Surrogate-model predictions

Compound, Symmetry, Case, Method, Remark, Result
monoclinic HfO2, -, Ag on Hf's site next to W on Hf's site, estimated HSE06, -, binding energy (positive if they attract) (between neutral defects) 4.88 eV
4H-SiC, -, P_C-Cu_i complex, ML-estimated HSE06, -, pair binding energy at total charge +2 -0.32 eV
β-Ga2O3, C2/m, Cu_i-Ga_i pair, estimated HSE06, shallow levels aren't counted, E(+2/0) − E_VBM 4.09 eV
zinc-blende BAs, -, nearest-neighbour configuration of Mg occupying one B site and Sn substituting for B, estimated HSE06, -, complex binding energy with E_F at mid-gap 0.29 eV
SiGe, F-43m, "migration of interstitial palladium, ordered zinc-blende, charge +1", ML-predicted r2SCAN, -, activation energy for migration 0.35 eV
MgO, Fm-3m, "migration of interstitial Ge, rock-salt, charge +4", surrogate HSE06, -, hopping barrier for long-range diffusion 2.68 eV
alpha-quartz SiO2, P3221, Se_O-Zn_Si pair, surrogate HSE06, shallow levels aren't counted, thermodynamic charge transition level (+1/0) from the valence band 2.21 eV
zinc-blende InP, F-43m, Na_In-Sb_In complex, estimated HSE06, -, binding energy (positive if they attract) (Fermi level at the valence band's top) 0.7 eV